Surrogate-model predictions for known or invented materials:

Calculations on V₂NbTaS₆ (R3, rhombohedral) with ML-r²SCAN+U yield an effective hole mass of 1.82 m_e.